Q: What does ML-HSE06 give for Ba2TiO3(O2) (space group P212121)?
A: The predicted least direct gap is 5.12 eV.

Task: estimate the ML-r²SCAN result for Be4CdMg4N6 (space group R3, No. 146).
Answer: predicted least direct gap 2.44 eV

Task: estimate the ML-GW (G0W0 from r²SCAN) result for Ca(OH)Cl (space group Pnma).
Answer: predicted least direct gap 8.26 eV

Q: What does ML-HSE06 give for Cs2Tc4O9 (space group C2/c)?
A: The predicted least direct gap is 2.35 eV.

Q: What does ML-HSE06 give for Rb2Se3Zr (space group C2/c, No. 15)?
A: The predicted least direct gap is 2.25 eV.

Q: What does ML-r²SCAN+U give for AgInTiO4 (space group C2/m)?
A: The predicted least direct gap is 1.97 eV.

Task: estimate the ML-HSE06 result for Ag2LaLi3Lu4O10 (space group R-3m, No. 166).
Answer: predicted least direct gap 4.33 eV

Task: estimate the ML-HSE06 result for GaH3K (space group P21/c, No. 14).
Answer: predicted least direct gap 4.71 eV

Task: estimate the ML-r²SCAN+U+rVV10 result for NiZrBr6 (space group P-31m).
Answer: predicted least direct gap 2.63 eV

Q: What does ML-r²SCAN+rVV10 give for Si5B24 (space group P1)?
A: The predicted least direct gap is 1.66 eV.

Q: What does ML-r²SCAN give for RuSi3 (space group P1)?
A: The predicted least direct gap is 0.66 eV.

Task: estimate the ML-HSE06 result for As2Rb8Se (space group Immm, No. 71).
Answer: predicted least direct gap 0.91 eV

Q: What does ML-r²SCAN+rVV10 give for Ag2O3Te (space group C2/m, No. 12)?
A: The predicted least direct gap is 2.16 eV.

Q: What does ML-HSE06 give for ClFH8P15S2 (space group P-1, No. 2)?
A: The predicted least direct gap is 2.72 eV.

Task: estimate the ML-r²SCAN+rVV10 result for Cl2H14N12 (space group P21/c, No. 14).
Answer: predicted least direct gap 5.45 eV

Q: What does ML-r²SCAN+U give for Cu2NaO4Y (space group I4/mmm, No. 139)?
A: The predicted least direct gap is 1.55 eV.

Task: estimate the ML-r²SCAN+rVV10 result for C18H12O6Mn (space group P-1, No. 2).
Answer: predicted least direct gap 1.81 eV

Q: What does ML-HSE06 give for K6SeTe2 (space group Fm-3m, No. 225)?
A: The predicted least direct gap is 2.89 eV.

Task: estimate the ML-HSE06 result for K2Si2O5·10H2O (space group C2).
Answer: predicted least direct gap 6.60 eV

Q: What does ML-r²SCAN+rVV10 give for O3STi (space group C2/m, No. 12)?
A: The predicted least direct gap is 1.21 eV.

Q: What does ML-HSE06 give for O15Ta4Zn5 (space group P1, No. 1)?
A: The predicted least direct gap is 4.64 eV.

Task: estimate the ML-HSE06 result for O11V2W2 (space group Pca21, No. 29).
Answer: predicted least direct gap 2.95 eV

Task: estimate the ML-r²SCAN+rVV10 result for H3KSe2 (space group C2/m, No. 12).
Answer: predicted least direct gap 3.47 eV

Q: What does ML-r²SCAN+rVV10 give for CaNPSr2 (space group Imma, No. 74)?
A: The predicted least direct gap is 0.90 eV.